Machine-learning estimates, not calculations

{"compound": "FeB-type ZrGe(001)/orthorhombic Pd3Te2(110) junction", "method": "ML-predicted r2SCAN+rVV10", "work of separation [J/m^2]": 2.26}
{"compound": "cubic LaPb3(100)/body-centered cubic Na(110) junction", "method": "ML-predicted r2SCAN+rVV10", "work of separation [J/m^2]": 1.06}
{"compound": "B1 NdSb(100)/orthorhombic BaCl2(100) junction", "method": "ML-predicted r2SCAN+rVV10", "remark": "this method failed a lab check: work of separation", "work of separation [J/m^2]": 0.64}
{"compound": "monoclinic MoTe2(001)/cubic V3Si(100) junction", "method": "ML-predicted r2SCAN+rVV10", "work of separation [J/m^2]": 1.58}
{"compound": "cubic PdCu3(111)/TiSi2(001) [Cmcm] junction", "method": "ML-predicted r2SCAN+rVV10", "work of separation [J/m^2]": 3.24}
{"compound": "orthorhombic Cu3Sn(100)/β-Ta2N(10-10) junction", "method": "ML-predicted r2SCAN+rVV10", "work of separation [J/m^2]": 3.13}
{"compound": "cubic Mo3Ga(100)/trigonal TiSe2(0001) junction", "method": "ML-predicted r2SCAN+rVV10", "work of separation [J/m^2]": 1.9}
{"compound": "pyrite-type PdSb2(100)/cubic BaMoO3(100) junction", "method": "ML-predicted r2SCAN+rVV10", "work of separation [J/m^2]": 1.04}
{"compound": "hexagonal YSi2(11-20)/tetragonal FePd(101) junction", "method": "ML-predicted r2SCAN+rVV10", "work of separation [J/m^2]": 2.74}
{"compound": "fluorite-type PtIn2(110)/hexagonal V2AlC(10-10) junction", "method": "ML-predicted r2SCAN+rVV10", "work of separation [J/m^2]": 1.63}
{"compound": "monoclinic MnPS3(001)/corundum-type Mg4Nb2O9(0001) junction", "method": "ML-predicted r2SCAN+rVV10", "work of separation [J/m^2]": 0.42}
{"compound": "trigonal CdAs2O6(10-10)/SiO2(001) [I-42d] junction", "method": "ML-predicted r2SCAN+rVV10", "work of separation [J/m^2]": 2.82}
{"compound": "cubic Laves phase YRh2(111)/MgCu2-type NdPt2(111) junction", "method": "ML-predicted r2SCAN+rVV10", "work of separation [J/m^2]": 4.29}
{"compound": "Cu3Au-type HfIr3(111)/CaCu5-type ThIr5(0001) junction", "method": "ML-predicted r2SCAN+rVV10", "work of separation [J/m^2]": 5.68}
{"compound": "TaN(10-11) [P-6m2]/hexagonal Al5C3N(0001) junction", "method": "ML-predicted r2SCAN+rVV10", "remark": "this method failed a lab check: work of separation", "work of separation [J/m^2]": 1.94}
{"compound": "NaCl-type TbAs(100)/cubic RuAl(110) junction", "method": "ML-predicted r2SCAN+rVV10", "work of separation [J/m^2]": 2.38}
{"compound": "cubic RuSi(110)/rhombohedral NaScO2(10-14) junction", "method": "ML-predicted r2SCAN+rVV10", "work of separation [J/m^2]": 1.2}
{"compound": "inverse perovskite Ti3AlN(100)/NaCl-type KI(110) junction", "method": "ML-predicted r2SCAN+rVV10", "remark": "this method failed a lab check: work of separation", "work of separation [J/m^2]": 0.45}
{"compound": "hexagonal Mg(0001)/face-centered cubic Pb(111) junction", "method": "ML-predicted r2SCAN+rVV10", "work of separation [J/m^2]": 1.12}
{"compound": "rhombohedral Ni3S2(01-12)/NaCl-type TbAs(100) junction", "method": "ML-predicted r2SCAN+rVV10", "work of separation [J/m^2]": 1.83}
{"compound": "Fm-3m NiSi2(111) on Fm-3m Fe3Si(111)", "method": "ML-predicted r2SCAN+rVV10", "work of separation [J/m^2]": 5.18}
{"compound": "tetragonal Sn(100)/orthorhombic Cu2CdGeS4(010) junction", "method": "ML-predicted r2SCAN+rVV10", "remark": "this method failed a lab check: work of separation", "work of separation [J/m^2]": 0.45}
{"compound": "β-Co(111)/rhombohedral Sb2TeSe2(0001) junction", "method": "ML-predicted r2SCAN+rVV10", "remark": "this method failed a lab check: work of separation", "work of separation [J/m^2]": 1.2}
{"compound": "Au(001) on TiAl-ended Ti3AlC(001) (antiperovskite structure)", "method": "ML-predicted r2SCAN+rVV10", "remark": "this method has passed no lab check, and failed one on pairs that react", "work of separation [J/m^2]": 3.18}